Properties predicted by machine learning for materials that may not exist:

With ML-r²SCAN, we obtain for the (1 0 0) facet of Cu3In2Ge3 (space group No. 62) a vacuum work function of 4.43 eV.
With ML-r²SCAN, we obtain for SrCaTiO4 (space group No. 107) (remark: without LO-TO splitting) an ω_max(Γ) of 653 cm^-1.
Calculations on amorphous Sn71Ta29 oxide with ML-r2SCAN+rVV10 (remark: a learned potential made the glass) yield a mass density (ρ) of 6.98 g/cm³.
Calculations on MgGaAlSiN4 (space group No. 82) with ML-r2SCAN+rVV10 yield an estimated energy band gap of 3.76 eV.
Calculations on a film of cubic Si(110) on orthorhombic Sb2Se3(100) with ML-r2SCAN+rVV10 with HSE06 band edges yield a valence band offset (Si relative to Sb2Se3) of 0.37 eV.
With ML-HSE06+SOC, we obtain for the Cd0.9375Mg0.0625S0.875Te0.125/Zn0.1875Cd0.8125S0.375Se0.625 heterojunction on a (001) ZnS0.125Te0.875 substrate (remark: this method failed a lab check) a valence band offset (Cd0.9375Mg0.0625S0.875Te0.125 relative to Zn0.1875Cd0.8125S0.375Se0.625) of 0.00 eV.
Calculations on the (-111) surface of Be4Ga5Al3O16 (space group P-1) with ML-r²SCAN yield an E_vac − E_VBM of 6.93 eV.
With ML-r²SCAN, we obtain for a dilute Al solute in Hf (space group P63/mmc) a heat of solution with respect to the pure elemental solute of -0.63 eV.
Calculations on the (311) surface of Ta2Nb3Ru (space group Cmmm) with ML-r²SCAN yield a specific surface energy of 2.66 J m⁻².
Calculations on a dilute Ca solute in Fe (space group Fm-3m) with ML-r²SCAN yield a heat of solution with respect to the pure elemental solute of 3.40 eV.
With ML-r2SCAN+rVV10, we obtain for non-crystalline La2O3-doped ZrO2 (10.5 mol% La2O3) (remark: a learned potential made the glass) a formation energy relative to the pure elements of -3.71 eV atom⁻¹.
Calculations on amorphous Y76Ti24 oxide with ML-r2SCAN+rVV10 (remark: a learned potential made the glass) yield a modulus of elasticity in tension of 117 GPa.